Predictions of a model fitted to DFT for possibly hypothetical materials (not simulated directly):

[ML-r2SCAN+rVV10 with HSE06 band edges] TaRu(110) contact on InSe(0001) [P6₃/mmc] (remark: this method failed a lab check): electron injection barrier = 0.62 eV
[ML-r2SCAN+rVV10 with HSE06 band edges] MgPd(110) contact on SrTiO₃(110) (remark: this method failed a lab check): electron injection barrier = 0.11 eV
[ML-r2SCAN+rVV10 with HSE06 band edges] Hf₃AlN(001) contact on c-BN(110) (remark: this method failed a lab check): electron injection barrier = 2.96 eV
[ML-r2SCAN+rVV10 with HSE06 band edges] WSi₂(001) contact on Ca₃V₂O₈(11-2) (remark: this method failed a lab check): electron injection barrier = 0.69 eV
[ML-r2SCAN+rVV10 with HSE06 band edges] Rh₂P(110) contact on Ba₃As₁₄(010) (remark: this method failed a lab check): electron injection barrier = 0.94 eV
[ML-r2SCAN+rVV10 with HSE06 band edges] Fm-3m NbN(100) on Fm-3m K2O(111) (remark: this method failed a lab check): electron injection barrier = 2.42 eV
[ML-r2SCAN+rVV10 with HSE06 band edges] AcH₂(110) contact on SrCaSn(001) (remark: this method failed a lab check): electron injection barrier = 0.25 eV
[ML-r2SCAN+rVV10 with HSE06 band edges] Mo(110) contact on rhombohedral MoS₂(0001) (remark: this method failed a lab check): electron injection barrier = 0.63 eV
[ML-r2SCAN+rVV10 with HSE06 band edges] WSi₂(001) contact on Sr₂Ta₂O₇(010) (remark: this method failed a lab check): electron injection barrier = 0.01 eV
[ML-r2SCAN+rVV10 with HSE06 band edges] Immm Ti3B4(001) on Fm-3m Na2S(110) (remark: this method failed a lab check): electron injection barrier = 0.14 eV
[ML-r2SCAN+rVV10 with HSE06 band edges] C2/m CoGe(001) on I41/a CaMoO4(001) (remark: this method failed a lab check): electron injection barrier = 0.60 eV
[ML-r2SCAN+rVV10 with HSE06 band edges] HfSi(001) contact on GaF₃(0001) (remark: this method failed a lab check): electron injection barrier = 1.23 eV
[ML-r2SCAN+rVV10 with HSE06 band edges] YB₆(111) contact on Ba₂ZrS₄(001) (remark: this method failed a lab check): electron injection barrier = -0.65 eV
[ML-r2SCAN+rVV10 with HSE06 band edges] FeNi₃(110) contact on BaTe(100), fit 2 (remark: this method failed a lab check): electron injection barrier = 0.34 eV
[ML-r2SCAN+rVV10 with HSE06 band edges] PtCoO₂(0001) contact on BaAl₂O₄(0001) (remark: this method failed a lab check): electron injection barrier = 2.08 eV
[ML-r2SCAN+rVV10 with HSE06 band edges] Au(111) contact on VS₄(11-1) (remark: this method failed a lab check): electron injection barrier = 0.86 eV
[ML-r2SCAN+rVV10 with HSE06 band edges] Fm-3m Co(111) on Fm-3m HgF2(111), fit 2 (remark: this method failed a lab check): electron injection barrier = -0.08 eV
[ML-r2SCAN+rVV10 with HSE06 band edges] RuAl(110) contact on TiS₂(0001) (remark: this method failed a lab check): electron injection barrier = 0.21 eV
[ML-r2SCAN+rVV10 with HSE06 band edges] ScGe₂(021) contact on SiGe(110) (remark: this method failed a lab check): electron injection barrier = 0.66 eV
[ML-r2SCAN+rVV10 with HSE06 band edges] Co₂MnGe(110) contact on MgAs₄(100) (remark: this method failed a lab check): electron injection barrier = 0.91 eV
[ML-r2SCAN+rVV10 with HSE06 band edges] ScAl₃(111) contact on BeS(110) (remark: this method failed a lab check): electron injection barrier = 1.36 eV
[ML-r2SCAN+rVV10 with HSE06 band edges] fcc Co(111) contact on BAs(111)B (remark: this method failed a lab check): electron injection barrier = 1.30 eV
[ML-r2SCAN+rVV10 with HSE06 band edges] bcc W(100) contact on CaMg₂As₂(0001) (remark: this method failed a lab check): electron injection barrier = 0.29 eV
[ML-r2SCAN+rVV10 with HSE06 band edges] Zr(0001) contact on CaIn₂P₂(10-10), fit 2 (remark: this method failed a lab check): electron injection barrier = 1.22 eV
[ML-r2SCAN+rVV10 with HSE06 band edges] Ta(110) contact on ZnIn₂O₄(100) [Pnma] (remark: this method failed a lab check): electron injection barrier = -0.54 eV
[ML-r2SCAN+rVV10 with HSE06 band edges] Ni₃Sn₄(001) contact on tetragonal HfO₂(100) (remark: this method failed a lab check): electron injection barrier = 2.45 eV
[ML-r2SCAN+rVV10 with HSE06 band edges] Pnma HfSi(210) on R-3 La4Ti3O12(0001) (remark: this method failed a lab check): electron injection barrier = 0.44 eV
[ML-r2SCAN+rVV10 with HSE06 band edges] FeAl₆(001) contact on NiO(100) (remark: this method failed a lab check): electron injection barrier = 2.13 eV
[ML-r2SCAN+rVV10 with HSE06 band edges] ZrC(100) contact on AlF₃(0001) (remark: this method failed a lab check): electron injection barrier = 2.67 eV
[ML-r2SCAN+rVV10 with HSE06 band edges] YGe(010) contact on cubic ZrO₂(110) (remark: this method failed a lab check): electron injection barrier = 0.70 eV
[ML-r2SCAN+rVV10 with HSE06 band edges] TaTe₄(100) contact on InSb(111)B, fit 3 (remark: this method failed a lab check): electron injection barrier = 0.09 eV
[ML-r2SCAN+rVV10 with HSE06 band edges] Hf(0001) contact on NaYS₂(0001) (remark: this method failed a lab check): electron injection barrier = 2.14 eV